ML estimates:

Within ML-r²SCAN+rVV10, 1L phosphorene/NiAl (110) is found to have an unrelaxed work of separation W_sep of 1.47 J m⁻². 1L MoTe₂/IrTe₂ was studied in ML-r²SCAN+rVV10, where its unrelaxed work of separation W_sep equals 0.35 J m⁻².